# Output of a DFT surrogate

ML-r2SCAN run on LaTaON2 (P21/c) finished: bulk modulus B = 202 GPa